These calculated values have been blurred a little, so none is exact

1. GeO2 (space group P42/mnm), titanium migration by the interstitial mechanism, rutile, charge +4: approximate r2SCAN (remark: In r2SCAN a form with the displaced host atom further from the guest, or the host further rearranged, lies up to 0.3 eV below the lowest compact form) activation energy for migration (along [0 0 1]) 1.07 eV
2. rutile SnO2, He(i)(0): approximate r2SCAN rate-limiting migration barrier (along [0 0 1]) 0.33 eV
3. cubic Sc2O3 (space group Ia-3), 1NN complex of a single Sc vacancy with the Al-on-Sc substitution: approximate HSE06 (remark: the host may rearrange around Al_Sc–v_Sc(+2); the host may rearrange around v_Sc(+2); a lower state of v_Sc(+2) may be missing) pair binding energy (Al_Sc(0) + v_Sc(+2) → Al_Sc–v_Sc(+2)) 0.61 eV
4. La2O3 (space group P-3m1), Mn interstitial [+3], hexagonal, unpaired electrons: 4: approximate r2SCAN (remark: The lowest form's or the saddle's largest moves, in the smaller cell and then in HSE06, add up to over 0.8 Å, so HSE06's value is less sure) migration energy (within the (0 0 1) plane) 1.06 eV
5. germanium, first-neighbour pair formed by one Sb atom in place of a host Ge atom and the As-on-Ge substitution: approximate HSE06 +2/0 level, VBM-referenced 0.42 eV
6. Hf0.5Zr0.5O2 in hafnia's polar orthorhombic form, with Hf and Zr in alternate (001) planes, 1NN complex of W substituting for Hf with substitutional La on the Zr site: approximate HSE06 (remark: some electrons of La_Zr–W_Hf(-4) may be the host's own) ε(-3/-4) referenced to the valence band edge 4.95 eV
7. anatase TiO2, F on the O site beside Al substituting for Ti: approximate HSE06 binding energy (positive if they attract) (Al_Ti(-1) + F_O(+1) → Al_Ti–F_O(0)) 0.03 eV
8. monoclinic HfO2 (space group P21/c), extra, interstitial hydrogen atom paired with an extra, interstitial nitrogen atom: approximate HSE06 (remark: H_i–N_i can rearrange into a lower defect; N_i can rearrange into a lower defect) binding energy associated with H_i(+1) + N_i(+3) → H_i–N_i(+4) -0.84 eV
9. SnO, +1 state of Na_i, tetragonal: approximate HSE06 migration barrier (within the (0 0 1) plane) 0.73 eV
10. rhombohedral LaAlO3, Ca_La-Sr_La pair: approximate HSE06 transition level above valence band (+1/0) 0.1 eV
11. alpha-Al2O3, Mg on Al's site next to Mg on Al's site: approximate HSE06 energy of the -1/-2 transition above the valence band top 1.16 eV
12. wurtzite GaN (space group P63mc), Be_Ga-Fe_Ga complex: approximate HSE06 neutral complex dissociation energy 0.15 eV
13. bulk 2H-WSe2, 0 state of mobile interstitial Pd: approximate HSE06 migration energy (within the (0 0 1) plane) 0.88 eV
14. GaP, Ga-site Sn with an adjacent Ga vacancy in charge state -2, zinc-blende: approximate HSE06 energy barrier for diffusion (excluding formation) (in all three dimensions) 2.18 eV
15. 4H-SiC, Cl on C's site next to P on C's site: approximate HSE06 pair binding energy at total charge +1 -0.14 eV
16. zircon (ZrSiO4), first-neighbour pair formed by the P-on-Si substitution and P substituting for Si: approximate HSE06 binding energy (positive if they attract) (between neutral defects) 1.08 eV
17. beta-Si3N4, O_i defect and H at an interstitial site side by side: approximate HSE06 (remark: the host may rearrange around O_i(-2)) binding energy (attraction positive) for H_i(-1) + O_i(-2) → H_i–O_i(-3) -0.7 eV
18. silicon, Sn-on-Si substitution in the first coordination shell of C occupying one Si site: approximate HSE06 binding energy with pair and constituents neutral -0.2 eV
19. diamond, N on C's site next to interstitial H: approximate HSE06 complex binding energy with E_F at the conduction band's bottom 2.28 eV
20. wurtzite AlN, substitutional Be on the Al sublattice next to interstitial H: approximate HSE06 E(0/-2) − E_VBM 4.85 eV
21. cubic InP (space group F-43m), Se on P's site next to a vacancy of P: approximate HSE06 binding energy evaluated at the valence band's top -0.26 eV
22. zinc-blende SiGe, Si vacancy adjacent to a vacancy on the Si sublattice, an ordered alloy: approximate HSE06 (remark: v_Si–v_Si(0) can rearrange into a lower defect; v_Si–v_Si can rearrange into a lower defect) complex binding energy with E_F at mid-gap 0.39 eV
23. bixbyite Y2O3, substitutional Ti on the Y sublattice diffusing with a Y vacancy in the -2 charge state: approximate r2SCAN kinetic barrier to long-range diffusion (in all three dimensions) 2.97 eV
24. molybdenite (MoS2) (space group P63/mmc), vacancy of Mo next to a vacancy of Mo: approximate HSE06 (remark: v_Mo–v_Mo(-3) may not be converged; v_Mo–v_Mo can rearrange into a lower defect) position of the -2/-3 level above the VBM 0.91 eV